Within ML-r²SCAN+rVV10, melt-quenched amorphous Sn65C35 (at.%, 2.555 g/cm3) (remark: a learned potential made the glass) is found to have a Young's modulus E of 98 GPa.
melt-quenched amorphous Fe49Co37Ni14 (at.%) was studied in ML-r²SCAN (remark: a learned potential made the glass; the modulus is about 15% above a fully relaxed glass's), where its Young's modulus E equals 155 GPa.
Within ML-r²SCAN+rVV10, glassy As20Se36S44 (at.%) (remark: a learned potential made the glass) is found to have a Young's modulus E of 11.9 GPa.
Within ML-r²SCAN+rVV10, melt-quenched amorphous Hf69In14Ge8As9 (at.%) (remark: a learned potential made the glass) is found to have a Young's modulus E of 108 GPa.
glassy Zr32Cu7Si43P18 (at.%) was studied in ML-r²SCAN (remark: a learned potential made the glass; the modulus is about 15% above a fully relaxed glass's), where its Young's modulus E equals 124 GPa.
Within ML-r²SCAN+rVV10, glassy (In2O3)0.449(SnO2)0.464(GeO2)0.087 (remark: a learned potential made the glass) is found to have a Young's modulus E of 112 GPa.
amorphous Zn-Ti-Sr-O (cation ratio Zn:Ti:Sr = 53:36:11) was studied in ML-r²SCAN+rVV10 (remark: a learned potential made the glass), where its Young's modulus E equals 93 GPa.
Within ML-r²SCAN+rVV10, glassy Ta2O5–Al2O3–ZnO (82.1 mol% Ta2O5, 6.6 mol% Al2O3, 11.3 mol% ZnO) (remark: a learned potential made the glass) is found to have a Young's modulus E of 93 GPa.
amorphous Si51Ba20Al16Mg13 oxide was studied in ML-r²SCAN+rVV10 (remark: a learned potential made the glass), where its Young's modulus E equals 67 GPa.
Within ML-r²SCAN+rVV10, glassy (Al2O3)0.465(HfO2)0.425(P2O5)0.11 (remark: a learned potential made the glass) is found to have a Young's modulus E of 130 GPa.
Within ML-r²SCAN+rVV10, glassy Si56As16Te28 (at.%) (remark: a learned potential made the glass) is found to have a Young's modulus E of 43.3 GPa.
glassy (Al2O3)0.598(HfO2)0.291(Ta2O5)0.111 was studied in ML-r²SCAN+rVV10 (remark: a learned potential made the glass), where its Young's modulus E equals 150 GPa.